# Approximate values from a learned model for materials that may not exist (not simulated directly)

ML-HSE run on LiAg23S8F8 (space group P1) finished: estimated band gap = 1.29 eV
ML-r²SCAN+rVV10 with HSE06 band edges run on Mg2Cd2Te3Se (space group C2), Mg vacancy, in the growth that favours it most (remark: further charges may be stable) finished: formation energy with Fermi level in mid gap = 1.51 eV
ML-HSE run on monoclinic NbMo4N3 (space group C2/m) finished: estimated band gap = 0.00 eV
ML-HSE06 + SOC run on junction between AlAs1−xPx (x = 0.25) and In0.0625Al0.9375As0.125P0.875 grown on InP(110) (remark: this method failed a lab check) finished: electron barrier from the first layer into the second = -0.18 eV
ML-r²SCAN run on cubic SrAg21Sn2Pd16 (space group Fm-3m) finished: plasma frequency = 4.22 eV
ML-r²SCAN+rVV10 with HSE06 band edges run on rhodium(111)/baddeleyite-structured zirconia(−111) interface finished: electron barrier = 2.03 eV
ML-r²SCAN run on GeSiAs2 (space group Cm), neutral Ge vacancy, Ge-rich finished: formation energy = 1.88 eV
ML-r²SCAN run on Ti6HfFe (space group I213) finished: plasma frequency = 2.19 eV
ML-HSE06 + SOC run on junction between Al0.5625Ga0.4375As0.1875Sb0.8125 and In0.375Al0.625As0.125Sb0.875 grown on GaSb(001) (remark: this method failed a lab check) finished: hole barrier from the first layer into the second = -0.07 eV
ML-r²SCAN run on orthorhombic NaCd2LaSe4 (space group Imma), (001) face finished: ionization potential = 5.31 eV
ML-r²SCAN with HSE06's shift run on glassy 66.7SiO2–25Al2O3–3.2P2O5–5.1MgO (mol%) (remark: a learned potential made the glass; this method failed a lab check) finished: estimated Tauc gap = 6.49 eV
ML-r²SCAN run on tetragonal La12PrMgCo3Si5 (space group I4_1/amd), (112) face finished: work function = 2.60 eV
ML-r²SCAN+rVV10 with HSE06 band edges run on cubic beryllium telluride (100) on a tetragonal calcium hydride iodide (001) substrate finished: valence offset (film less substrate) = 2.06 eV
ML-r²SCAN+rVV10 with HSE06 band edges run on rhombohedral GaS (space group R-3m), N incorporated on the S sublattice (remark: further charges may be stable) finished: transition level above valence band (0/-1) = 0.48 eV
ML-r²SCAN+rVV10 run on rhombohedral Hf6Sn2P5 (space group R-3m) finished: estimated band gap = 0.00 eV
ML-r²SCAN+rVV10 run on amorphous As28Si19Te53 (remark: a learned potential made the glass) finished: formation energy = 0.07 eV/atom
ML-r²SCAN+rVV10 run on Fm-3m Pt(110) on P63/mmc MoSe2(0001) (remark: this method failed a lab check) finished: work of separation = 1.36 J/m²
ML-r²SCAN run on amorphous Si73Al27 oxynitride with 16% N (remark: a learned potential made the glass) finished: static dielectric constant = 5.43
ML-r²SCAN+rVV10 run on rhombohedral AgAuHg (space group R-3m) finished: shear modulus = 15.2 GPa
ML-r²SCAN+rVV10 run on C2/c CaGa4O7(100) on Pnma BaCO3(100) (remark: this method failed a lab check) finished: work of separation = 1.28 J/m²
ML-r²SCAN+rVV10 with HSE06 band edges run on P6422 TaSi2(10-10) on P43212 ZnP2(001) (remark: this method failed a lab check) finished: electron barrier = 0.91 eV
ML-r²SCAN+rVV10 run on glassy As58Si7Se22Te13 (remark: a learned potential made the glass) finished: density = 4.57 g/cm³
ML-r²SCAN run on interface between nickel disilicide and zinc oxide (000-1) finished: interface energy = -1.37 J/m²
ML-r²SCAN run on orthorhombic TiSi (space group Pnma), (210) face finished: adsorption energy of H by r2SCAN = -0.19 eV